Learned estimates of DFT results for known or invented materials (not first-principles results).

With ML-r²SCAN, we obtain for the Mg-Pd-Bi compound MgPd4Bi2 (F-43m) a ΔHf (incl. SOC) of -0.26 eV per atom.

With ML-r²SCAN+rVV10, we obtain for CsTl2ClF2 (P21/m) a ΔHf (incl. SOC) of -1.98 eV per atom.

Calculations on Li2ThF6 (lithium thorium fluoride) (P42/mnm) with ML-r²SCAN yield a ΔHf (incl. SOC) of -3.75 eV per atom.

With ML-r²SCAN, we obtain for HfMg2FeRh2Zn3 (Amm2) a ΔHf (incl. SOC) of -0.31 eV per atom.